Predictions of a model fitted to DFT for known or invented materials.

We ran ML-r²SCAN on La2Mo2Ge2C (C2/m, no. 12) and found that its R(450 nm) is 47.4 %.